Values estimated by a neural network for known or invented materials.

[ML-DFT (r2SCAN)] TaPaCeTeN3 (#8): predicted E_gap = 0.00 eV
[ML-DFT (r2SCAN)] ZnSrOS (#63): predicted E_gap = 2.88 eV